Estimated by a model fitted to DFT

We ran surrogate r2SCAN on migration of the P interstitial in bulk 2H-tungsten(IV) sulfide [No. 194] (singly positive) and found that its migration barrier is 0.89 eV.
We ran surrogate HSE06 on the Cr–Si complex (Cr_{i}–Si_{In}) in c-diindium trioxide and found that its E_bind ((Si_{In}-Cr_{i})⁴⁺ formed from Si_{In}⁺ + Cr_{i}³⁺, energy cost of separating the pair) is -0.17 eV.
When the Cr–La complex (Cr_{i}–La_{Al}) in α-aluminum(III) oxide [No. 167] is calculated with ML-predicted HSE06, the E_bind ((La_{Al}-Cr_{i})³⁺ formed from La_{Al}⁰ + Cr_{i}³⁺, energy cost of separating the pair) is 0.46 eV.
When Mn migration by the interstitial mechanism in InGaZnO4 [P2/m] (ordered crystalline, charge +1) is calculated with estimated HSE06, the migration barrier is 0.55 eV.
When Al on Hf's site next to interstitial Cr in HfZrO4 [Pc] (an ordered alloy) is calculated with surrogate HSE06 (remark: shallow levels aren't counted), the (2+/+) level relative to the valence band maximum is 2.58 eV.
We ran estimated HSE06 on the La–B complex (La_{Ge}–B_{Si}) in zinc-blende Si0.5Ge0.5 (ordered alloy) and found that its E_bind ((B_{Si}-La_{Ge})⁰ formed from B_{Si}⁻ + La_{Ge}⁺, energy cost of separating the pair) is 0.96 eV.
We ran estimated HSE06 on the Fe–In complex (Fe_{i}–In_{Al}) in rhombohedral lanthanum aluminium oxide (remark: shallow levels aren't counted) and found that its (3+/2+) level relative to the valence band maximum is 1.44 eV.
When the In–Fe complex (In_{Be}–Fe_{Be}) in bromellite (beryllium monoxide) is calculated with ML-predicted HSE06 (remark: shallow levels aren't counted), the (2-/3-) level relative to the valence band maximum is 8.75 eV.
We ran ML-estimated HSE06 on W on Zr's site next to Y on Zr's site in monoclinic ZrO2 [P21/c] and found that its E_bind ((W_{Zr}-Y_{Zr})⁻ formed from W_{Zr}⁰ + Y_{Zr}⁻, energy cost of separating the pair) is 0.11 eV.
When the Li–K complex (Li_{i}–K_{i}) in wurtzite aluminium nitride [No. 186] is calculated with ML-predicted HSE06, the E_bind (neutral pair from neutral constituents, energy cost of separating the pair) is 1.53 eV.
We ran surrogate r2SCAN on migration of the Pd interstitial in zinc-blende boron monoarsenide [No. 216] (doubly positive) and found that its migration barrier is 1.61 eV.
We ran ML-HSE06 on As on O's site next to Na on Sn's site in α-SnO [P4/nmm] and found that its E_bind ((As_{O}-Na_{Sn})⁺ formed from As_{O}⁻ + Na_{Sn}⁻ + 3 h⁺, energy cost of separating the pair) is 0.91 eV.